Q: What does ML-r2SCAN+rVV10 give for a film of Sc3InN(110) on ScAl3(100) (remark: this method failed a lab check)?
A: The work of separation W_sep is 2.2 J/m2.

Task: estimate the ML-r2SCAN+rVV10 result for a film of Mo5Ge3(110) on MgPSe3(0001) (remark: this method failed a lab check).
Answer: work of separation W_sep 1.5 J/m2

Task: estimate the ML-r2SCAN+rVV10 result for I4/mmm In(001) on I4/mcm Ba3SiO5(001), fit 3 (remark: this method failed a lab check).
Answer: work of separation W_sep 0.8 J/m2

Task: estimate the ML-r2SCAN+rVV10 result for a film of PtS2(0001) on Bi2GeTe4(0001) (remark: this method failed a lab check).
Answer: work of separation W_sep 0.3 J/m2

Task: estimate the ML-r2SCAN+rVV10 result for a film of Pt(111) on Cr(110) (remark: this method failed a lab check).
Answer: work of separation W_sep 5.5 J/m2

Task: estimate the ML-r2SCAN+rVV10 result for I4/mcm TlInSe2(211) on Fd-3m Ge(100) (remark: this method failed a lab check).
Answer: work of separation W_sep 0.9 J/m2

Task: estimate the ML-r2SCAN+rVV10 result for P63/mmc PdTe(0001) on C2/m Y2Si2O7(110) (remark: this method failed a lab check).
Answer: work of separation W_sep 0.5 J/m2

Q: What does ML-r2SCAN+rVV10 give for a film of AlB2-type YSi2(10-10) on Au(111), coincidence cell 3 (remark: this method failed a lab check)?
A: The work of separation W_sep is 2.3 J/m2.

Task: estimate the ML-r2SCAN+rVV10 result for P-3m1 MgBe2N2(0001) on Pbcn Rh2O3(010) (remark: this method failed a lab check).
Answer: work of separation W_sep 2.1 J/m2

Task: estimate the ML-r2SCAN+rVV10 result for Im-3m Na(110) on P63mc CdS(10-10) (remark: this method failed a lab check).
Answer: work of separation W_sep 0.9 J/m2

Q: What does ML-r2SCAN+rVV10 give for a film of hexagonal MoS2(0001) on BeS(110) (remark: this method failed a lab check)?
A: The work of separation W_sep is 0.2 J/m2.

Q: What does ML-r2SCAN+rVV10 give for P63/mmc Zn(0001) on P63mc ZnO(11-20) (remark: this method failed a lab check)?
A: The work of separation W_sep is 1.0 J/m2.

Task: estimate the ML-r2SCAN+rVV10 result for a film of Sb(0001) on LiCl(100) (remark: this method failed a lab check).
Answer: work of separation W_sep 0.2 J/m2

Task: estimate the ML-r2SCAN+rVV10 result for a film of Zr5Ge3(0001) on SrMg2As2(0001) (remark: this method failed a lab check).
Answer: work of separation W_sep 1.8 J/m2

Task: estimate the ML-r2SCAN+rVV10 result for a film of Au(111) on perovskite CaSnO3(001) (remark: this method failed a lab check).
Answer: work of separation W_sep 1.0 J/m2

Task: estimate the ML-r2SCAN+rVV10 result for Pm-3m NdHg(110) on F-43m BeSe(110) (remark: this method failed a lab check).
Answer: work of separation W_sep 1.1 J/m2